Approximate values: calculated results with some random noise added.

Modelling Hf interstitial migration in hexagonal lanthanum oxide (2+ charge state, unpaired electrons: 2) (remark: The lowest form's or the saddle's largest moves, in the smaller cell and then in HSE06, add up to over 0.8 Å, so HSE06's value is less sure) with approximate r2SCAN, one finds that the migration barrier (within the (0 0 1) plane) is 1.65 eV.
Property: binding energy (positive if they attract) (between neutral defects); system: the Hᵢ–F_O pair in B4 zinc oxide; approximate HSE06 value: about -0.10 eV.
We consider W on Hf's site in monoclinic HfO2 (P21/c) (remark: some electrons of W_Hf(-3) may be the host's own), for which the approximate PBE0 transition level above valence band (-1/-3) is about 6.36 eV.
For the V_N–O_N pair in β-silicon nitride (remark: O_N–v_N(-2) has rearranged away from the named sites; the host may rearrange around O_N–v_N(-3)), the approximate HSE06 transition level below conduction band (-2/-3) is about 0.55 eV.
Note on the Ga_Si point defect with 4 Ti, 2 Ge and 2 Si neighbours in amorphous Ti₀.₃₃(Si,Ge)0.67 at its contact with the Si₀.₅Ge₀.₅ substrate (site 7 of sample 4): shift of the electron barrier with approximate HSE06 + SOC is 0.1 eV.
The approximate dielectric-dependent hybrid + SOC number for the electron barrier from the first layer into the second of KTaO3/YScO3 on SrTiO3(001) (remark: this method failed a lab check: barrier for electrons) is 3.1 eV.
For a system consisting of Pb in place of Ge or Si at the interface of Si0.5Ge0.5 on Si(001) (1.69×10¹⁴ per cm²) (remark: the alloy is an ordered stand-in), the approximate r2SCAN segregation energy (from the interior of Si) is about -0.03 eV.
Turning to an AlPSb (Sb content 31.25%)/gallium arsenide heterostructure, pseudomorphic on GaAs(001), the approximate HSE06 + SOC hole barrier from the first layer into the second amounts to about -0.07 eV.
The electron barrier from the lower sheet into the upper that approximate r2SCAN+rVV10 with HSE06 band edges assigns to 1L-gallium selenide/1L-Mo₀.₂₅W₀.₇₅Se₂ is about -0.02 eV.
Within the approximate r2SCAN approximation, the segregation energy at the deepest site for a solid solution of tellurium in platinum at a temperature of 450 K takes the value -1.49 eV.
The approximate r2SCAN+rVV10 with HSE06 band edges value of the hole barrier from the lower sheet into the upper for 1L-calcium hydroxide/1L-WTeSe (remark: this method failed a lab check: barrier for holes) is 0.51 eV.
Result for a tantalum disilicide (0001)/ditellurium pentoxide (10-1) stack (remark: this method failed a lab check: a barrier's change between two metals on one substrate), approximate r2SCAN+rVV10 with HSE06 band edges level, electron barrier: -0.14 eV.
For interstitial Na at the Si₀.₅Ge₀.₅/Si(001) interface (at a coverage of 1.69 × 10¹⁴ atoms cm⁻²) (remark: the alloy is an ordered stand-in), the segregation energy (from the interior of Si) at the approximate HSE06 level of theory is -0.19 eV.
